Estimates, from a fitted model

# ML-estimated energy gap [electron volts]; ML-estimated shear modulus [GPa]; ML-estimated atomic volume [Å³]; ML-estimated electronic permittivity; ML-estimated dielectric constant
Cu2ZnGeS3.77Se0.23 2.1 34 19.0 7.0 10
Cu2FeO3 1.4 39 10.9 7.7 14
Ag0.4875Cu1.4625Zn1.1Sn0.96Se4 1.0 23 24 8.8 12
La0.04SmY0.96O3 5.4 73 14.6 4.04 21
HgFe2Se4 0.55 15 23 10.2 17
InAgCr2O8 1.8 23 13.6 5.2 11
SnAgLa3Te7 1.0 21 32 9.5 19
cubic SrHf0.87Ti0.13O3 (Pm-3m, no. 221) 4.6 100 13.4 4.10 44
SnAl2BaS6 3.0 19 24 4.90 12
Cd0.91Ni0.09S 2.2 18 24 5.7 11
LaCa4B3S10 3.2 23 22 4.83 11
Eu4Ta2O11 3.6 70 13.3 4.38 20
In0.47Ga0.53NO0.052 2.0 79 13.1 5.7 11
TbAgBaSe3 2.1 26 27 6.5 14
Ti0.97P0.03O2 3.2 90 10.9 6.0 54
cubic GaAs0.86Bi0.14 (F-43m, no. 216) 0.63 41 24 13.4 15